Predictions of a model fitted to DFT for materials that may not exist (not first-principles results):

ML-r²SCAN+rVV10 run on bilayer OsS2 (remark: this method failed a lab check) finished: work of separation = 0.45 J m-2
ML-r²SCAN+rVV10 run on bilayer Nb3WSe8 (remark: this method failed a lab check) finished: work of separation = 0.37 J m-2
ML-r²SCAN+rVV10 run on bilayer VIrSe4 (remark: this method failed a lab check) finished: work of separation = 0.37 J m-2
ML-r²SCAN+rVV10 run on bilayer As2S2O (remark: this method failed a lab check) finished: work of separation = 0.29 J m-2
ML-r²SCAN+rVV10 run on bilayer GeAs2 (remark: this method failed a lab check) finished: work of separation = 0.32 J m-2
ML-r²SCAN+rVV10 run on bilayer In2Te5 (remark: this method failed a lab check) finished: work of separation = 0.28 J m-2
ML-r²SCAN+rVV10 run on bilayer ZrSeS (remark: this method failed a lab check) finished: work of separation = 0.28 J m-2
ML-r²SCAN+rVV10 run on bilayer AgAlP2Se6 (remark: this method failed a lab check) finished: work of separation = 0.26 J m-2
ML-r²SCAN+rVV10 run on bilayer Ga2TaTe2 (remark: this method failed a lab check) finished: work of separation = 0.33 J m-2
ML-r²SCAN+rVV10 run on bilayer FeIn2S4 (remark: this method failed a lab check) finished: work of separation = 0.32 J m-2
ML-r²SCAN+rVV10 run on bilayer TiNbTe4 (remark: this method failed a lab check) finished: work of separation = 0.37 J m-2
ML-r²SCAN+rVV10 run on bilayer HgHSe3 (remark: this method failed a lab check) finished: work of separation = 0.31 J m-2
ML-r²SCAN+rVV10 run on bilayer CdAl2S4 (remark: this method failed a lab check) finished: work of separation = 0.31 J m-2
ML-r²SCAN+rVV10 run on bilayer Pt2InSe3 (remark: this method failed a lab check) finished: work of separation = 0.54 J m-2
ML-r²SCAN+rVV10 run on bilayer Nb2GaSe2 (remark: this method failed a lab check) finished: work of separation = 0.39 J m-2
ML-r²SCAN+rVV10 run on bilayer NiBr (remark: this method failed a lab check) finished: work of separation = 0.26 J m-2
ML-r²SCAN+rVV10 run on bilayer CoSe2 (remark: this method failed a lab check) finished: work of separation = 0.69 J m-2
ML-r²SCAN+rVV10 run on bilayer InSiS3 (remark: this method failed a lab check) finished: work of separation = 0.24 J m-2
ML-r²SCAN+rVV10 run on bilayer YCI (remark: this method failed a lab check) finished: work of separation = 0.24 J m-2
ML-r²SCAN+rVV10 run on bilayer NaRe2O4H7 (remark: this method failed a lab check) finished: work of separation = 0.50 J m-2
ML-r²SCAN+rVV10 run on bilayer PuSSe (remark: this method failed a lab check) finished: work of separation = 0.37 J m-2
ML-r²SCAN+rVV10 run on bilayer PdTeS (remark: this method failed a lab check) finished: work of separation = 0.55 J m-2
ML-r²SCAN+rVV10 run on bilayer B2S2O9 (remark: this method failed a lab check) finished: work of separation = 0.24 J m-2
ML-r²SCAN+rVV10 run on bilayer VHg2O3 (remark: this method failed a lab check) finished: work of separation = 0.42 J m-2
ML-r²SCAN+rVV10 run on bilayer InSe (remark: this method failed a lab check) finished: work of separation = 0.24 J m-2
ML-r²SCAN+rVV10 run on bilayer LuSe3 (remark: this method failed a lab check) finished: work of separation = 0.39 J m-2
ML-r²SCAN+rVV10 run on bilayer YSI (remark: this method failed a lab check) finished: work of separation = 0.20 J m-2
ML-r²SCAN+rVV10 run on bilayer PdS2 (remark: this method failed a lab check) finished: work of separation = 0.40 J m-2
ML-r²SCAN+rVV10 run on bilayer TaSe2I2 (remark: this method failed a lab check) finished: work of separation = 0.23 J m-2
ML-r²SCAN+rVV10 run on bilayer Lu2CBr2 (remark: this method failed a lab check) finished: work of separation = 0.24 J m-2
ML-r²SCAN+rVV10 run on bilayer Ta2CoS6 (remark: this method failed a lab check) finished: work of separation = 0.35 J m-2
ML-r²SCAN+rVV10 run on bilayer SnAs2Te4 (remark: this method failed a lab check) finished: work of separation = 0.34 J m-2